Machine-learning estimates, not calculations

According to ML-estimated HSE06, the P_La–Sc_La complex in rhombohedral lanthanum aluminate (remark: shallow levels aren't counted) has a (0/2−) thermodynamic transition level above the valence band edge of 4.13 eV.
According to surrogate HSE06, the Al_Ga–As_O complex in β-gallium oxide (C2/m, monoclinic) (remark: shallow levels aren't counted) has a (+/0) thermodynamic transition level below the conduction band edge of 1.74 eV.
According to estimated HSE06, B on Al's site next to a vacancy of Al in theta-Al2O3 (C2/m) has an E_b (B_Al (q = 0) + V_Al (q = -1) -> (B_Al–V_Al) (q = -1), energy cost of separating the pair) of 0.44 eV.
According to estimated HSE06, niobium at the silicon position paired with vanadium at the silicon position in 4H-silicon carbide (P6₃mc, hexagonal) has an E_b (n-type limit, E_F = E_c, energy cost of separating the pair) of -0.03 eV.
According to ML-predicted HSE06, the Sn_Hf–Sr_Hf complex in hafnium oxide (Pca2₁, orthorhombic) (remark: shallow levels aren't counted) has a (+/0) thermodynamic transition level above the valence band edge of 0.66 eV.
At the estimated HSE06 level, the N_O–Clᵢ complex in monoclinic zirconia (remark: shallow levels aren't counted) shows a (3+/2+) thermodynamic transition level above the valence band edge of 1.48 eV.
According to estimated HSE06, W on B's site next to Zn on B's site in BN (F-43m) (remark: shallow levels aren't counted) has a (2+/+) thermodynamic transition level above the valence band edge of 2.21 eV.
According to estimated HSE06, the C_O–S_O complex in wurtzite zinc oxide has an E_b (C_O (q = 0) + S_O (q = 0) -> (C_O–S_O) (q = 0), energy cost of separating the pair) of 0.44 eV.
According to ML-predicted HSE06, B on Hf's site next to Y on Hf's site in HfZrO4 (Pc) (an ordered alloy) (remark: shallow levels aren't counted) has a (2−/4−) thermodynamic transition level below the conduction band edge of 0.15 eV.
According to ML-estimated HSE06, the Cu_Mg–S_O complex in magnesium oxide (Fm3̄m, cubic) has an E_b (neutral pair from neutral constituents, energy cost of separating the pair) of 0.87 eV.
At the estimated HSE06 level, the C_Ge–Cl_Ge complex in diamond-cubic germanium (remark: shallow levels aren't counted) shows a (2+/+) thermodynamic transition level above the valence band edge of 0.11 eV.
According to ML-r²SCAN, interstitial selenium (Seᵢ) diffusion in titanium dioxide (I4₁/amd, tetragonal) (anatase, charge state +2) has a migration barrier of 1.21 eV.
At the ML-r²SCAN level, interstitial titanium (Tiᵢ) diffusion in disilicon dinitride oxide (Cmc2₁, orthorhombic) (orthorhombic, charge state 0) shows a migration barrier of 0.86 eV.
At the estimated HSE06 level, the V_Si–Beᵢ complex in α-quartz silica shows an E_b (n-type limit, E_F = E_c, energy cost of separating the pair) of 1.92 eV.
At the ML-estimated HSE06 level, the Nb_Ga–Zn_Ga complex in zinc blende gallium arsenide shows an E_b (Nb_Ga (q = +2) + Zn_Ga (q = -1) -> (Nb_Ga–Zn_Ga) (q = +1), energy cost of separating the pair) of 0.57 eV.
At the ML-estimated HSE06 level, the Sr_Ga–Kᵢ complex in cubic gallium antimonide shows an E_b (neutral pair from neutral constituents, energy cost of separating the pair) of 1.12 eV.